ML-r2SCAN meta-GGA gives a (11-1)-oriented surface of monoclinic lithium europium tetraphosphate (LiEuP4O12) in C2/c an ionization potential (IP) of 8.1 eV.
ML-r2SCAN meta-GGA predicts that the (001) surface of Br2O5 in P21/c has an ionization potential (IP) of 8.4 eV.
ML-r2SCAN meta-GGA gives a (111)-oriented surface of orthorhombic strontium beryllium palladium oxide (Sr2BePd3O6) in Fmmm an ionization potential (IP) of 4.4 eV.
ML-r2SCAN meta-GGA predicts that a (010)-oriented surface of monoclinic potassium gallium selenide (KGaSe2) in C2/c has an ionization potential (IP) of 4.8 eV.
ML-r2SCAN+U predicts that the orthorhombic CrSbO3(010) surface in Cmc21 has an ionization potential (IP) of 5.2 eV.
ML-r2SCAN+rVV10 gives a (11-22)-oriented surface of trigonal indium zirconium sulfide (InZrS3) in P-31m an ionization potential (IP) of 5.7 eV.
ML-r2SCAN meta-GGA gives a (101)-oriented surface of orthorhombic lutetium tungstate (Lu2W3O12) in Pbcn an ionization potential (IP) of 7.8 eV.
ML-r2SCAN meta-GGA predicts that the monoclinic Li4BaSrCaGe2N6(31-1) surface in C2 has an ionization potential (IP) of 3.0 eV.
ML-r2SCAN+rVV10 gives the (121) surface of RbMoO2F3 in Imma an ionization potential (IP) of 7.8 eV.
ML-r2SCAN meta-GGA predicts that the triclinic Li3Ge3Te2As3Se(100) surface in P1 has an ionization potential (IP) of 5.1 eV.
ML-r2SCAN meta-GGA gives the (110) surface of K3Al2Bi3 in Cmcm an ionization potential (IP) of 3.1 eV.
ML-r2SCAN meta-GGA predicts that a (011)-oriented surface of orthorhombic sodium tin fluoride (Na3SnF7) in Imma has an ionization potential (IP) of 8.3 eV.
ML-r2SCAN meta-GGA predicts that a (10-10)-oriented surface of hexagonal scandium gallium carbide (ScGa3C3) in P63/mmc has an ionization potential (IP) of 4.1 eV.
ML-r2SCAN meta-GGA predicts that the tetragonal ThPN(100) surface in P4/m has an ionization potential (IP) of 3.8 eV.
ML-r2SCAN+rVV10 predicts that the (100) surface of CdZn2S3 in Cmc21 has an ionization potential (IP) of 6.5 eV.
ML-r2SCAN+rVV10 gives the (201) surface of Ca2HgO2Br2 in C2/m an ionization potential (IP) of 6.3 eV.
ML-r2SCAN+rVV10 predicts that a (001)-oriented surface of orthorhombic bismuth indium telluride (BiInTe) in Pnma has an ionization potential (IP) of 5.2 eV.
ML-r2SCAN meta-GGA predicts that a (110)-oriented surface of orthorhombic sodium calcium cadmium arsenide (Na2CaCdAs2) in Pmc21 has an ionization potential (IP) of 3.1 eV.
ML-r2SCAN meta-GGA predicts that a (100)-oriented surface of monoclinic rubidium copper vanadium oxide (Rb2CuVO4) in P21/m has an ionization potential (IP) of 3.0 eV.
ML-r2SCAN meta-GGA predicts that the orthorhombic KSr(OCN)3(210) surface in Pnma has an ionization potential (IP) of 6.2 eV.
ML-r2SCAN+rVV10 predicts that the monoclinic KCdSbTe3(032) surface in P21/m has an ionization potential (IP) of 4.6 eV.
ML-r2SCAN+rVV10 gives a (100)-oriented surface of cubic gallium nitride (GaN) in F-43m an ionization potential (IP) of 5.4 eV.
ML-r2SCAN+rVV10 predicts that the (12-32) surface of Sr2Zn3I10Cl2 in R-3 has an ionization potential (IP) of 6.4 eV.
ML-r2SCAN+U predicts that the (01-12) surface of SnF3 in R-3 has an ionization potential (IP) of 7.8 eV.